Rough figures, taken from calculations and perturbed at random

With approximate HSE06, we obtain for the Si_Ga-C_Ga associate in wurtzite gallium nitride a transition level above valence band (+2/+1) of 2.77 eV. With approximate HSE06, we obtain for the Sn_Ga-Mg_Ga associate in zincblende gallium arsenide [F-43m, #216] a binding energy (positive if they attract) (Fermi level at the conduction band's bottom) of 0.48 eV. Calculations on Ge_Si in beta-silicon nitride with approximate HSE06 yield a transition level above valence band (0/-2) of 5.57 eV. Calculations on the S_C-P_C associate in diamond (carbon) with approximate HSE06 yield a binding energy (positive if they attract) (P_C(0) + S_C(-1) → P_C–S_C(-1)) of 1.76 eV. With approximate r2SCAN, we obtain for vacancy-assisted diffusion of substitutional Mg on Zr sites in monoclinic zirconia [P2_1/c, #14] (6- charge state) (remark: The guest and the vacancy have formal charges of one sign, so they may repel, and be kept together only by the definition) a migration barrier (along [0 0 1]) of 1.16 eV. With approximate HSE06, we obtain for the V_Cd-Na_Cd associate in zincblende cadmium telluride [F-43m, #216] a binding energy (positive if they attract) (Fermi level at the conduction band's bottom) of -0.76 eV. With approximate HSE06, we obtain for the P_Si-P_Si associate in 4H-silicon carbide [P6_3mc, #186] a transition level above valence band (+2/+1) of 2.85 eV. With approximate HSE06, we obtain for the Mg_Si-Ga_Si associate in quartz (silica) [P3_221, #154] (remark: the host may rearrange around Mg_Si(0)) a binding energy (positive if they attract) (between neutral defects) of 2.58 eV.